* Ir68B28Ta4 amorphous alloy: ML-r²SCAN (remark: a learned potential made the glass) gravimetric density 15.99 g/cm^3
* amorphous Ge88Si12 oxide: ML-r2SCAN+rVV10 (remark: a learned potential made the glass) gravimetric density 3.44 g/cm^3
* monoclinic Br4 Cs1 K1 Mn1 in P21/m, no. 11: ML-r2SCAN+U+rVV10 and HSE06 ion-clamped dielectric constant 2.81
* orthorhombic S2 Te1 Y2 in Immm, no. 71, Te_i: ML-r2SCAN+rVV10 with HSE06 band edges (remark: further charges may be stable) E(0/-1) - E_VBM 2.15 eV
* orthorhombic Au2 O5 Pt1 in Pmma, no. 51, neutral V_Au, Au-rich limit: ML-r²SCAN formation energy E_f 2.59 eV
* Ti3AlC2 on O-terminated diamond(110): ML-r2SCAN with HSE06 band edges (remark: this method failed a lab check) electron Schottky barrier 3.73 eV
* Ba2HfZrSb4 in C2: ML-r²SCAN incompressibility 48.5 GPa
* monoclinic Ga2 Ge5 Y4 in P2/m, no. 10, (102) face: ML-r²SCAN E_ads(H) from r2SCAN -0.28 eV
* Lu15FeO16(O2)8 in Cm, (010) surface: ML-r²SCAN surface energy per unit area 1.44 J/m2
* amorphous Zn70Ga16As14 oxide: ML-r2SCAN+rVV10 (remark: a learned potential made the glass) Young modulus 87 GPa
* Sr (111)/InTaO4 (−111) interface: ML-r2SCAN+rVV10 with HSE06 band edges electron Schottky barrier 1.18 eV
* monoclinic Ge1 O6 S2 in P21/c, no. 14, C_O: ML-r2SCAN with HSE06 band edges (remark: further charges may be stable) E(0/-1) - E_VBM 3.75 eV
* rhombohedral Nb1 O3 Sr1 in R-3c, no. 167: ML-HSE estimated VBM–CBM gap 0.00 eV
* YIr2 on ZnO(10-10): ML-r²SCAN interfacial energy σ -1.15 J/m2
* AgZn2AlO4 in Pmn21, Al vacancy: ML-r2SCAN with HSE06 band edges (remark: further charges may be stable) E(0/-1) - E_VBM 1.52 eV
* monoclinic ordered In0.5GaAl0.5S3 in C2, no. 5: ML-r²SCAN (remark: without LO-TO splitting) highest-frequency Γ mode without LO–TO splitting 431 cm⁻¹
* hexagonal Ge2 V1 in P6422, no. 181, (10-10) face: ML-r²SCAN WF 4.24 eV
* triclinic C6H7IN2S in P-1, no. 2, H_I: ML-HSE (remark: further charges may be stable) E(0/-1) - E_VBM 2.37 eV
* Ir(001) on Cu2O(111) (cuprite structure): ML-r2SCAN+rVV10 with HSE06 band edges electron Schottky barrier 1.19 eV
* Lu2In6Te3C4S in P63/mmc, (10-10) surface: ML-r²SCAN E_ads(N) from r2SCAN 0.33 eV
* orthorhombic Co2 Hf1 Pd2 Ru1 in Imm2, no. 44, (112) face: ML-r²SCAN surface energy per unit area 2.06 J/m2
* cubic InP (110)/orthorhombic RuSb2 (010) heterostructure: ML-r2SCAN+rVV10 with HSE06 band edges valence band discontinuity ΔEv (positive if higher in InP) -0.28 eV
* amorphous 72.3TiO2-13Ta2O5-14.7ZnO (mol%): ML-r2SCAN+rVV10 (remark: a learned potential made the glass) energy of formation from the elements -3.07 eV per atom
* amorphous 41ZnO-28SiO2-17WO3-14SnO2 (mol%): ML-r²SCAN (remark: a learned potential made the glass) static relative permittivity 9.8
* Nd3HoAg12Te12 in I-4m2: ML-r²SCAN ε_elec from r2SCAN 10.2
* monoclinic Ni1 Pt3 Sn1 Ta4 in C2/m, no. 12: ML-r²SCAN average linear thermal expansivity at T = 300 K 7.8 ×10⁻⁶ K⁻¹
* C7H7ClPdBrO2 in P21/c: ML-r2SCAN+rVV10 effective mass (holes) 8.7 m_e
* Hf0.6Lu0.4O1.8/GaN gate stack: ML-r2SCAN with hybrid band edges (remark: a learned potential made the glass; this method failed a lab check) electron injection barrier 1.77 eV
* GaSb0.5625As0.4375/Ga0.125In0.875P interface on InP(001): ML-HSE06+SOC (remark: this method failed a lab check) valence band discontinuity ΔEv (positive if higher in GaAs0.4375Sb0.5625) 0.83 eV
* cubic Mg1 Ni3 O4 in Pm-3m, no. 221: ML-r²SCAN static dielectric constant ε0 11.5
* a-Ga31As8S61: ML-r2SCAN+rVV10 (remark: a learned potential made the glass) energy of formation from the elements -0.52 eV per atom
* cubic Fe1 Ir1 Ti1 in F-43m, no. 216: ML-r²SCAN estimated VBM–CBM gap 0.00 eV